Learned estimates of DFT results for known or invented materials

With ML-r2SCAN+rVV10, we obtain for a nickel (001)/zinc fluoride (100) stack (remark: this method failed a lab check) a work of separation W$_{sep}$ of 1.06 J/m^2.
With ML-r2SCAN+rVV10, we obtain for a chromium (110)/Ta-terminated Ta$_2$AlC (0001) stack (remark: this method failed a lab check) a work of separation W$_{sep}$ of 4.91 J/m^2.
With ML-r2SCAN+rVV10, we obtain for a zirconium (0001)/magnesium gallate (001) stack (remark: this method failed a lab check) a work of separation W$_{sep}$ of 2.19 J/m^2.
Calculations on a lead (111)/Al-terminated Ta$_2$AlC (0001) stack with ML-r2SCAN+rVV10 (remark: this method failed a lab check) yield a work of separation W$_{sep}$ of 1.56 J/m^2.
Calculations on a silver (111)/TiSi-terminated pentatitanium trisilicide (0001) stack with ML-r2SCAN+rVV10 (remark: this method failed a lab check) yield a work of separation W$_{sep}$ of 2.22 J/m^2.
Calculations on AgMg(110) on SrO(001) (rock salt structure) with ML-r2SCAN+rVV10 (remark: this method failed a lab check) yield a work of separation W$_{sep}$ of 0.76 J/m^2.
Calculations on Ir(001) on NiSi(210) (MnP structure) with ML-r2SCAN+rVV10 (remark: this method failed a lab check) yield a work of separation W$_{sep}$ of 4.73 J/m^2.
Calculations on a potassium (110)/diamond-structured carbon (110) stack with ML-r2SCAN+rVV10 (remark: this method failed a lab check) yield a work of separation W$_{sep}$ of 1.47 J/m^2.
Calculations on Pt(001) on HfC(110) (rock salt structure) with ML-r2SCAN+rVV10 (remark: this method failed a lab check) yield a work of separation W$_{sep}$ of 5.10 J/m^2.
Calculations on a ruthenium aluminide (110)/magnesium fluoride (101) stack with ML-r2SCAN+rVV10 (remark: this method failed a lab check) yield a work of separation W$_{sep}$ of 0.57 J/m^2.
With ML-r2SCAN+rVV10, we obtain for a ruthenium aluminide (110)/nickel monosilicide (011) stack (remark: this method failed a lab check) a work of separation W$_{sep}$ of 3.64 J/m^2.
With ML-r2SCAN+rVV10, we obtain for a cobalt aluminide (110)/tungsten monoboride (110) stack (remark: this method failed a lab check) a work of separation W$_{sep}$ of 3.82 J/m^2.
With ML-r2SCAN+rVV10, we obtain for an aluminum (111)/tantalum hemicarbide (01$\bar{1}$2) stack (remark: this method failed a lab check) a work of separation W$_{sep}$ of 3.33 J/m^2.
Calculations on a lithium (110)/tantalum(V) nitride (110) stack with ML-r2SCAN+rVV10 (remark: this method failed a lab check) yield a work of separation W$_{sep}$ of 1.82 J/m^2.
With ML-r2SCAN+rVV10, we obtain for a CuAu (101)/Sr-terminated strontium stannate (010) stack (remark: this method failed a lab check) a work of separation W$_{sep}$ of 0.82 J/m^2.
With ML-r2SCAN+rVV10, we obtain for an iridium (111)/molybdenum monoboride (112) stack (remark: this method failed a lab check) a work of separation W$_{sep}$ of 4.84 J/m^2.
Calculations on a vanadium (110)/TaN-terminated ditantalum nitride (11$\bar{2}$1) stack with ML-r2SCAN+rVV10 (remark: this method failed a lab check) yield a work of separation W$_{sep}$ of 4.72 J/m^2.
Calculations on a nickel monoaluminide (110)/β-gallia-structured gallium oxide (100) stack with ML-r2SCAN+rVV10 (remark: this method failed a lab check) yield a work of separation W$_{sep}$ of 0.86 J/m^2.
Calculations on a strontium (111)/gallium phosphate (01$\bar{1}$2) stack with ML-r2SCAN+rVV10 (remark: this method failed a lab check) yield a work of separation W$_{sep}$ of 2.25 J/m^2.
With ML-r2SCAN+rVV10, we obtain for a silver (111)/Al-terminated aluminum diboride (10$\bar{1}$4) stack (remark: this method failed a lab check) a work of separation W$_{sep}$ of 1.97 J/m^2.
With ML-r2SCAN+rVV10, we obtain for a Pt$_3$Sn (111)/Hf-terminated strontium hafnate (010) stack (remark: this method failed a lab check) a work of separation W$_{sep}$ of 1.25 J/m^2.
Calculations on Au(111) on Sr-ended SrHfO3(101) (orthorhombic perovskite structure) with ML-r2SCAN+rVV10 (remark: this method failed a lab check) yield a work of separation W$_{sep}$ of 0.85 J/m^2.
Calculations on a silver (111)/Al$_2$SiO$_5$ (001) stack with ML-r2SCAN+rVV10 (remark: this method failed a lab check) yield a work of separation W$_{sep}$ of 0.68 J/m^2.
With ML-r2SCAN+rVV10, we obtain for a thallium (0001)/WSi-terminated pentatungsten trisilicide (110) stack (remark: this method failed a lab check) a work of separation W$_{sep}$ of 1.87 J/m^2.
Calculations on an antimony (0001)/Ta-terminated ditantalum boride (001) stack with ML-r2SCAN+rVV10 (remark: this method failed a lab check) yield a work of separation W$_{sep}$ of 2.21 J/m^2.
With ML-r2SCAN+rVV10, we obtain for an iridium (001)/diamond-structured carbon (110) stack (remark: this method failed a lab check) a work of separation W$_{sep}$ of 5.47 J/m^2.
With ML-r2SCAN+rVV10, we obtain for TiN(001) on MoO3(100) (molybdite structure) (remark: this method failed a lab check) a work of separation W$_{sep}$ of 1.51 J/m^2.
Calculations on a magnesium (0001)/niobium pentoxide (100) stack with ML-r2SCAN+rVV10 (remark: this method failed a lab check) yield a work of separation W$_{sep}$ of 1.61 J/m^2.
Calculations on a copper (111)/α-cristobalite-structured silica (111) stack with ML-r2SCAN+rVV10 (remark: this method failed a lab check) yield a work of separation W$_{sep}$ of 0.64 J/m^2.
With ML-r2SCAN+rVV10, we obtain for a rhodium (001)/yttrium orthoaluminate (010) stack (remark: this method failed a lab check) a work of separation W$_{sep}$ of 2.27 J/m^2.
With ML-r2SCAN+rVV10, we obtain for a gold (111)/tantalum pentoxide (111) stack (remark: this method failed a lab check) a work of separation W$_{sep}$ of 0.57 J/m^2.